Approximate values from a learned model for possibly hypothetical materials.

At the ML-r2SCAN with HSE06 band edges level, a NbPtSi contact to β-Ga₂O₃ (2̄01) (remark: this method failed a lab check) shows an electron barrier of 0.04 eV.
At the ML-r2SCAN+rVV10 level, SiGe2S2O4 in Pbcn shows a hole mass of 2.62 m_e.
According to ML-DFT-r2SCAN, Se-doped Cu at 700 K has a free energy of segregation to grain boundaries of -0.80 eV.
At the ML-DFT-r2SCAN level, a neutral Zr monovacancy (VZr) in ZrIn in Pm3̄m (Zr-rich) shows a formation energy of 1.17 eV.
According to ML-r2SCAN+rVV10, Bi2OSe2 in Cmc21 has a formation energy of -0.71 eV per atom.
According to ML-DFT-r2SCAN, Hf2Sc6Nb3PdAu4 in Amm2 has a bulk modulus of 119 GPa.
At the ML-r2SCAN+rVV10 level, AlIn₁₂Ga₃Sb₁₆ in Pnma (for T = 300 K) shows an isotopically pure lattice thermal conductivity of 6.7 W/(m K).
According to ML-r2SCAN+rVV10 with HSE06 band edges, monolayer PdSe₂/1T-TaS₂ (remark: this method failed a lab check) has an electron barrier of 1.43 eV.
At the ML-r2SCAN+rVV10 with HSE06 band edges level, the Nb₆C₅ (110)/BaSnO₃ (100) interface, fit 2 (remark: this method failed a lab check) shows an electron barrier of -0.65 eV.
At the ML-DFT-r2SCAN level, Mo₃Ba₄ in R3̄ (remark: without LO-TO splitting) shows a highest zone-center phonon of 243 cm⁻¹.
At the ML-r2SCAN+rVV10 level, Si-Ta-Zr-Hf-O glass (cation ratio Si:Ta:Zr:Hf = 38:36:18:8) (remark: a learned potential made the glass) shows a Young's modulus of 81 GPa.
At the ML-DFT-r2SCAN level, the (110) surface of Pt₇InBi₂P₂ in I4/mmm shows a work function of 4.63 eV.
At the ML-DFT-r2SCAN level, Zr₂TiNi₂ in P4/mbm shows a predicted band gap of 0.00 eV.
According to an ML model of a learned potential, amorphous Ga15Ge24Te61 has a density of 5.27 g/cm³.
At the ML-DFT-r2SCAN level, a neutral S monovacancy (VS) in K₁₀Co₅S₆O₄ in P1̄ (S-rich) shows a formation energy of 4.07 eV.
At the ML-r2SCAN+rVV10 level, CaI₂ (0001) on a BaS (100) substrate (remark: this method failed a lab check) shows a work of separation of 0.23 J/m².
According to ML-r2SCAN with HSE06 band edges, a ScSn₂ contact to AlGaN₂ (0001̄) (remark: this method failed a lab check) has an electron barrier of 1.53 eV.
At the ML-r2SCAN+rVV10 level, a dilute Ru dopant in elemental bismuth in R3̄m shows a heat of solution from its element of 2.42 eV.
At the ML-DFT-r2SCAN level, SrBiF₇ in P2₁/m (for T = 300 K) shows an isotopically pure lattice thermal conductivity of 0.94 W/(m K).
At the ML-r2SCAN+rVV10 level, amorphous Cu80Bi20 oxide (remark: a learned potential made the glass) shows a formation energy of -1.06 eV/atom.
According to ML-DFT-r2SCAN, crystalline YN in contact with a-Al₂O₃ (remark: a learned potential made the glass; this method failed a lab check) has an effective work function of 3.69 eV.
At the ML-DFT-HSE06 level, the (001) surface of Li₄CrO₅ in C2/c (from the bulk band edges) shows an ionization energy of 6.30 eV.
At the ML-r2SCAN+rVV10 with HSE06 band edges level, the Zr₂InN (0001)/Mg₃P₂ (110) interface (remark: this method failed a lab check) shows an electron barrier of 0.10 eV.
According to ML-r2SCAN+rVV10, Ga(010) on Sr-ended SrZrO3(101) (orthorhombic perovskite structure) (remark: this method failed a lab check) has a work of separation of 1.11 J/m².
According to ML-HSE06, on the structure from r2SCAN+U, Ba₂Ta₂O₇ in Fd3̄m has an electronic permittivity of 4.49.
At the ML model of a learned potential level, amorphous Ge41As16Te43 shows a density of 5.25 g/cm³.
At the ML-DFT-HSE06 level, NaAlBV2O8(OH) in P21/c shows a predicted band gap of 4.60 eV.
At the ML-DFT-r2SCAN level, Au₄Zn₄Sn in I4/m shows a formation energy of -0.10 eV per atom.
According to ML-DFT-r2SCAN, NaAlSn₂F₈ in P1̄ has a predicted band gap of 4.32 eV.
At the ML-DFT-r2SCAN level, SrCa₂In₂Si in Cmcm shows a plasma frequency of 2.55 eV.
At the ML-DFT-HSE06 level, Li4Pb3O8 in R-3m shows an electronic permittivity of 4.10.
At the ML-r2SCAN+rVV10 level, monolayer PdSe₂/NbN (100) shows a unrelaxed work of separation of 2.61 J/m².